Machine-learning estimates, not calculations

- PrOCl(001) (P4/nmm) on a LiCl(100) (Fm3̄m) substrate: ML-r2SCAN+rVV10 work of separation W_sep 0.22 J m-2